Neural-network predictions (not calculations)

Task: estimate the ML-HSE06+SOC result for the junction between Al0.875Ga0.125As0.8125P0.1875 and InxGa1−xP (x = 0.5), pseudomorphic on GaAs(001) (remark: this method failed a lab check).
Answer: CBO (second layer relative to the first layer) 0.07 eV

Q: What does ML-hybrid DFT (HSE06) give for N_Ge in BaGe2O5 in Cmce (remark: further charges may be stable)?
A: The E(+/0) - E_VBM is 1.75 eV.

Q: What does ML-DFT (r2SCAN) give for BaMg2Si2O7 in C2/c?
A: The mh is 6.6 m_e.

Q: What does ML-r2SCAN with hybrid band edges give for a-Ti0.9Be0.1O1.9 in contact with single-layer MoS2 (remark: a learned potential made the glass; this method failed a lab check)?
A: The conduction-edge offset (barrier for electrons) is 0.47 eV.

Q: What does ML-G0W0 with spin-orbit coupling give for Mg4Si3Sn2O12 in P-1?
A: The predicted band gap is 5.19 eV.

Q: What does ML-DFT (r2SCAN) give for Mg2LaVN4 in Pmn21?
A: The CBM effective mass is 2.24 m_e.

Q: What does ML-hybrid DFT (HSE06) give for Cs4Ba3Cu3Sn2F24 in P-1?
A: The predicted band gap is 4.80 eV.

Task: estimate the ML-HSE06+SOC result for the junction between InxAl1−xP (x = 0.6875) and In0.5625Al0.25Ga0.1875P, pseudomorphic on GaAs(001) (remark: this method failed a lab check).
Answer: CBO (second layer relative to the first layer) 0.01 eV

Task: estimate the ML-r2SCAN+rVV10 result for the K-terminated KMgF3(001) (cubic perovskite structure)/Al3Sc(111) interface (remark: this method failed a lab check).
Answer: separation work 0.34 J/m²

Task: estimate the ML-DFT (r2SCAN) result for Ni6B in P4/mbm.
Answer: formation energy from the elements -0.04 eV/atom

Task: estimate the ML model of a dielectric-dependent hybrid+SOC result for PbHf0.25Ti0.75O3/CaHfO3 on SrHf0.5Sn0.5O3(001) (remark: this method failed a lab check).
Answer: VBO (first layer relative to the second layer) 1.34 eV

Task: estimate the ML-r2SCAN+rVV10 result for amorphous Si46Zn41Ga13 oxide (remark: a learned potential made the glass).
Answer: density 3.69 g/cm^3